At the ML-r2SCAN+rVV10 level, V6Ni16Ge7 in Fm-3m shows a plasmonic FOM (−Re ε/Im ε) at 633 nm of 0.12.